Surrogate-model predictions

| formula | symmetry | system | functional | remark | result |
|---|---|---|---|---|---|
| GeO2 | - | interstitially diffusing B with charge +3, rutile | ML-r2SCAN | - | rate-limiting migration barrier 0.99 eV |
| α-quartz SiO2 | - | complex of Te on the O sublattice and a vacancy on the Si sublattice at nearest-neighbour separation | ML-estimated HSE06 | shallow levels aren't counted | location of ε(-2/-4) above the valence band edge 7.13 eV |
| α-Al2O3 | - | Cr atom at an interstitial site beside substitutional K on the Al sublattice | estimated HSE06 | - | reaction energy gain for K_Al(0) + Cr_i(+3) → K_Al–Cr_i(+3) 1.19 eV |
| hafnon, HfSiO4 | - | complex of Mo occupying one Si site and La occupying one Si site at nearest-neighbour separation | estimated HSE06 | shallow levels aren't counted | -2/-3 charge-state transition energy above the VBM 6.81 eV |
| Ge | - | K_int [+1], diamond-cubic | ML-HSE06 | - | migration barrier 1.38 eV |
| CdTe | F-43m | interstitial Ta diffusion, zinc-blende, charge +5 | estimated r2SCAN | - | long-range migration barrier 1.62 eV |
| cubic BAs | F-43m | Mn on B's site next to interstitial Mn | ML-HSE06 | - | binding energy of the pair in charge state +1 0.67 eV |
| monoclinic HfO2 | - | N_O-Ni_i complex | ML-predicted HSE06 | - | Fermi-level-dependent binding energy at mid-gap 0.7 eV |
| CuAu-I ordered InGaAs2 | P-4m2 | complex of carbon at a gallium site and a C_In substitution, an ordered alloy | ML-predicted HSE06 | - | association energy for C_Ga(+1) + C_In(+1) + e⁻ → C_Ga–C_In(+1) 0.11 eV |
| 4H-SiC | P63mc | complex of I substituting for C and an O_i interstitial | ML-HSE06 | shallow levels aren't counted | +1/0 ionization level above the VBM 2.6 eV |
| CaF2 | Fm-3m | Si migration by the vacancy mechanism, fluorite-type, on Ca's site, paired with a vacancy of Ca, charge 0 | estimated r2SCAN | - | activation energy for migration 2.07 eV |
| wurtzite GaN | P63mc | complex of a vacant Ga site and a Cu atom at an interstitial site | ML-predicted HSE06 | - | fixed-charge binding energy (q = 0) 3.58 eV |
| 3C-GaP | - | carbon on the gallium site next to a F_P substitution | ML-estimated HSE06 | shallow levels aren't counted | thermodynamic +3/+2 level above the valence band 0.46 eV |
| wurtzite AlN | - | complex of an extra, interstitial Cl atom and interstitial O | ML-HSE06 | - | binding energy (Fermi level at the valence band's top) 0.48 eV |
| Si3N4 | P63/m | Cr atom at an interstitial site in the 0 charge state, β-phase | ML-r2SCAN | - | migration barrier 0.45 eV |
| SiGe, ordered as zinc blende (the real alloy is random) | - | nearest-neighbor pair of a Fe_i interstitial and Al in place of one Si atom | ML-estimated HSE06 | - | binding energy (positive if they attract) (Fermi level at mid-gap) 0.42 eV |
| zinc-blende GaAs | - | Cl_i-O_i pair | ML-predicted HSE06 | - | stabilization energy of the pair in Cl_i(+1) + O_i(0) → Cl_i–O_i(+1) 0.49 eV |
| wurtzite ZnO | - | extra, interstitial Zn atom beside a Cl atom occupying an O site | surrogate HSE06 | - | fixed-charge binding energy for Cl_O(+1) + Zn_i(+2) → Cl_O–Zn_i(+3) -1.07 eV |
| cubic diamond (C) | - | interstitial Ni next to interstitial Ni | estimated HSE06 | - | fixed-charge binding energy (q = +2) -0.69 eV |
| h-BN | P63/mmc | Hf_B-Mg_B pair | ML-HSE06 | - | binding energy of the neutral pair 3.83 eV |
| monoclinic Ga2O3 | - | Hf_Ga-Mn_i pair | ML-predicted HSE06 | shallow levels aren't counted | transition level above valence band (+2/+1) 3.14 eV |
| silicon | - | Te substituting for Si directly beside one Na atom in an interstitial position | ML-HSE06 | shallow levels aren't counted | (+3/+2) level measured from the valence band maximum 0.23 eV |
| bixbyite In2O3 | - | Ca on In's site next to interstitial Li | estimated HSE06 | - | binding energy (Fermi level at the conduction band's bottom) 0.56 eV |
| rutile SnO2 | P42/mnm | one P atom in place of a host O atom in the first coordination shell of Si substituting for Sn | estimated HSE06 | - | binding energy with the Fermi level at the conduction band's bottom 0.55 eV |
| C-type Sc2O3 | - | one S atom in place of a host O atom with an extra Ni atom between lattice sites as its nearest neighbour | surrogate HSE06 | - | pair binding energy (S_O(0) + Ni_i(0) → S_O–Ni_i(0)) 0.54 eV |
| rhombohedral YOF | - | Cr on interstitial sites [+2] | ML-predicted HSE06 | - | migration barrier 1.72 eV |
| monoclinic ZrO2 | - | Ag_Zr-P_Zr complex | surrogate HSE06 | - | binding energy in the neutral charge state 4.48 eV |
| 2H-WSe2 | - | interstitial N atom directly beside one Ge atom in place of a host W atom | surrogate HSE06 | - | binding energy (positive if they attract) (Ge_W(-1) + N_i(+1) → Ge_W–N_i(0)) 1.48 eV |
| zircon, ZrSiO4 | - | substitutional N on the O site with Sc at a site normally held by Zr as its nearest neighbour | ML-HSE06 | - | pair binding energy (N_O(-1) + Sc_Zr(-1) → N_O–Sc_Zr(-2)) -0.55 eV |